Estimated by a model fitted to DFT

| compound | theory | ideal work of separation [J/m^2] |
|---|---|---|
| film of tetragonal tantalum dioxide (101) on tetragonal hafnium dihydride (101) | ML-predicted r2SCAN+rVV10 | 2 |